| Crystal | Symmetry | System | Functional | Result |
|---|---|---|---|---|
| LaH$_{15}$Rh$_{2}$C$_{19}$Se | P-3m1 | - | ML-r2SCAN + SOC | CB spin splitting 0.0 meV |
| Zn0.625Mg0.375S0.9375Te0.0625/GaAs on GaAs(001) | - | - | ML-HSE06 + SOC | predicted bandgap of the second layer 1.32 eV |
| Ge$_{3}$H$_{8}$OSCl$_{2}$ | P-1 | - | ML-r2SCAN + SOC | E$_{g}$ (r2SCAN+SOC) 4.02 eV |
| ZnSiO3 | R-3 | neutral Zn vacancy, Zn-rich | ML-r2SCAN | change in net magnetic moment 1.88 Bohr magnetons |
| Rh$_{3}$V$_{2}$Sc | P4/mmm | - | ML-r2SCAN | Poisson ratio (ν) 0.325 |
| FeNbSbO6 | P42nm | - | ML-r2SCAN+U and HSE06 | maximum g$_{33}$ over all directions 10 mV m/N |
| Zn$_{2}$ScPN$_{4}$ | I-42m | - | ML-r2SCAN | Debye temperature Θ$_{D}$ based on the mean phonon frequency ⟨ω⟩ 856 K |
| Nb3B2 | P4/mbm | - | ML-r2SCAN | ρ$_{0}$ × λ 15.1 ×10⁻¹⁶ Ω m² |
| LuRbO$_{2}$ | R-3m | - | ML-r2SCAN+rVV10 | transverse sound velocity 2.78 km/s |
| CoZnTiO$_{4}$ | Imma | - | ML-r2SCAN+U | energy gain of the FM state over the most stable alternative spin configuration -6 meV per magnetic atom |
| GaMg$_{2}$Si | Amm2 | - | ML-r2SCAN | elastic constant C$_{11}$ 125 GPa |
| BaCa4O5 | C2/m | at 300 K | ML-r2SCAN | frequency at which the normalised accumulated lattice thermal conductivity reaches 50% 67.4 cm-1 |